All results below come from a machine-learned surrogate that estimates what the named method would give; none is a calculation or measurement. Some random noise has been added.

ML-estimated HSE06 puts the neutral-state binding energy for the first-neighbour pair formed by interstitial Li and substitutional W on the Si site in silicon at 1.3 eV.
Within the ML-estimated HSE06 approximation, the pair binding strength (energy by which the neutral pair lies below its separate neutral constituents) for a single Co adatom with an adsorbed Hf atom as its nearest neighbour in monolayer MoSe2 takes the value 2.0 eV.
The predicted solute segregation energy (energy with the dopant at its preferred interface site less that with it in the semiconductor) for an interstitial Cu atom at the interface between Re and Si(110) (remark: an idealized interface), using ML-estimated r2SCAN, is about -1.6 eV.
Note that the ML-estimated r2SCAN work of separation (relaxed, with the impurity staying on whichever surface gives the lower energy) for an interface holding Zr at a dose of 5.0e14 cm^-2 between CuAu(101) and rock salt-type TaC(001) (remark: not checked against measurements) is about 2.0 J/m².
As for SiGe containing the Hf-on-Si substitution and Sr occupying one Si site as nearest neighbours, the neutral-state binding energy with ML-estimated HSE06 comes out at 1.05 eV.
For Cr on the Mo sublattice with O substituting for Se as its nearest neighbour in monolayer MoSe2, ML-estimated HSE06 gives the neutral-pair binding energy (positive when the pair is more stable than its separate neutral parts) as about 0.2 eV.
Within the ML-estimated HSE06 approximation, the binding energy (drop in energy from two distant neutral defects to one neutral pair) for a pair of adjacent defects in zircon, ZrSiO4 comprising Cu occupying one Zr site and the W_Zr substitutional defect takes the value about 2.88 eV.
As for Al(001) bonded to TiO2(110) (rutile structure) with 11.5 atoms/nm² of H in between (remark: this method failed a lab check: a work of adhesion's change between two substrates), the relaxed work of separation (cost per unit area of detaching the film, with the impurity on the more favourable face) with ML-estimated r2SCAN+rVV10 comes out at 1.4 J/m2.
The short answer is that the ML-estimated r2SCAN+rVV10 relaxed separation work (lower of the values for leaving the impurity on the film or on the substrate) for In(101) on Ti5Si3(10-10) (Mn5Si3 structure) with N at 9.7 atoms per nm² trapped beneath the film (remark: this method has passed no lab check, and failed one on pairs that react) is 0.9 J/m2.
ML-estimated r2SCAN | Tl(0001) bonded to W2C(111) (ζ-Fe2N structure) with an amount of H equivalent to 0.86 ML in between (remark: not checked against measurements) | relaxed film-substrate work of separation | 0.8 J/m2
The neutral-state binding energy that ML-estimated HSE06 assigns to Fe substituting for Si and a vacant Si site on neighbouring sites in SiGe is 0.7 eV.
Entry for corundum-type Al2O3(0001) covered first with Cl at 0.50 monolayer coverage and then with In(101) (remark: this method failed a lab check: a work of adhesion's change between two substrates): ML-estimated r2SCAN+rVV10 separation energy per unit area (after relaxation, impurity kept on the side that minimizes the energy) = 1.3 J/m².
Note on SiGe containing Be at a site normally held by Ge and the Ba-on-Ge substitution as nearest neighbours (remark: all defects neutral): pair binding energy with ML-estimated HSE06 is 1.3 eV.
